Neural-network predictions for materials that may not exist (not calculations)

Formula & Space group & Case & Functional & Remark & Result \\
\hline
c-BN(110) with a Hf$_2$Ga overlayer & - & - & ML-r2SCAN with HSE06 band edges & this method failed a lab check & n-type barrier height 3.26 eV \\
Mo$_4$Zn$_5$ & I4/mmm & interstitial Zn diffusion, path: the easiest & ML-r2SCAN on a learned potential's paths & - & activation energy for migration 0.18 eV \\
In$_{0.3125}$Al$_{0.625}$Ga$_{0.0625}$P/In$_{0.3125}$Ga$_{0.6875}$As$_{0.0625}$P$_{0.9375}$ heterojunction, coherently strained to (001)-oriented In$_{0.25}$Ga$_{0.75}$P & - & - & ML-HSE06 + SOC & this method failed a lab check & conduction band lineup (In$_{0.3125}$Ga$_{0.6875}$As$_{0.0625}$P$_{0.9375}$ measured from In$_{0.3125}$Al$_{0.625}$Ga$_{0.0625}$P) 0.30 eV \\
Rb$_2$Zn$_2$O$_3$ & P2$_1$/c & - & ML-r²SCAN & - & effective mass (holes) 2.99 m_0 \\
ScB3O6 & R-3 & - & ML-HSE06 & - & predicted band gap 6.54 eV \\
Pd$_{12}$Al$_3$Sn(113) slab & P4/mmm & - & ML-r²SCAN & - & specific surface energy 1.49 J/m^2 \\
KCuU2V2O12 & P21/c & S on O's site & an ML model of the study of a defect (r2SCAN, against HSE06's band edges, with one trapped carrier's self-interaction removed) & further charges may be stable & ΔE$_f$ of the defect at midgap under optimal growth conditions for its formation 2.79 eV \\
Ag$_2$HgHfSe$_2$S$_2$(100) slab & C2 & - & ML-r²SCAN & - & specific surface energy 0.21 J/m^2 \\
ZrHf$_4$N(20-1) slab & C2/c & - & ML-r²SCAN & - & E$_{vac}$ − E$_F$ 3.93 eV \\
Ca$_3$Cu$_2$O$_5$ & Immm & - & ML-r2SCAN and HSE06 & - & static k value 13.5 \\
crystalline Mo$_3$Zn/a-ZrO$_2$ & - & - & ML-r²SCAN & a learned potential made the glass & W$_{sep}$ (unrelaxed) 2.39 J/m^2 \\
In$_x$Ga$_{1-x}$N (x = 0.3125)/In$_{0.1875}$Al$_{0.5}$Ga$_{0.3125}$N heterojunction, coherently strained to (0001)-oriented AlN & - & - & ML-HSE06 + SOC & this method failed a lab check & valence band lineup (In$_{0.3125}$Ga$_{0.6875}$N measured from In$_{0.1875}$Al$_{0.5}$Ga$_{0.3125}$N) 0.51 eV \\
GaN(10-10) with a MgPd overlayer & - & - & ML-r2SCAN with HSE06 band edges & this method failed a lab check & n-type barrier height 1.24 eV \\
InNbWO$_6$ & Ima2 & - & ML-r2SCAN+U & - & m$_e$* 2.09 m_0 \\
AcVO4 & I41/amd & - & ML-r2SCAN, quasi-harmonic to first order & - & mean linear thermal expansion coefficient at 300 K from r2SCAN 3.2 ×10⁻⁶ K⁻¹ \\
Cr2GeO4 & Cmcm & (001) surface & ML-r²SCAN & - & specific surface energy 0.77 J/m^2 \\
Ca$_2$Ti$_2$Ga(112) slab & Immm & - & ML-r²SCAN & - & E$_{vac}$ − E$_F$ 3.26 eV \\
orthorhombic LiC(101)/tetragonal SnO$_2$(110) interface & - & - & ML-r2SCAN+rVV10 with HSE06 band edges & - & valence band lineup (LiC measured from SnO$_2$) 0.70 eV \\
InGe$_2$As$_3$ & Cc & neutral In vacancy, In-rich & ML-r2SCAN+rVV10 & - & E$_{form}$ 2.44 eV \\
non-crystalline H (2.554 g/cc) & - & - & ML-r2SCAN+rVV10 & a learned potential made the glass & energy of formation from the elements -0.40 eV atom⁻¹ \\
1L antimonene in contact with HfN(100) & - & - & ML-r2SCAN+rVV10 with HSE06 band edges & this method failed a lab check & n-type barrier height 0.64 eV \\
Co3FeGa3Ge3Te6 & R-3 & - & ML-r²SCAN & - & mean κ$_{lat}$ at 300 K with no phonon–isotope scattering (r2SCAN phonon BTE) 3.9 W m⁻¹ K⁻¹ \\
R3m GeTe(11-20) on P4/mbm RbYF4(001) & - & - & ML-r2SCAN+rVV10 with HSE06 band edges & - & valence band lineup (GeTe measured from RbYF$_4$) 3.03 eV \\
Cu(111)/BeO(11−20) (wurtzite type) stack & - & - & ML-r2SCAN+rVV10 with HSE06 band edges & - & n-type barrier height 5.15 eV \\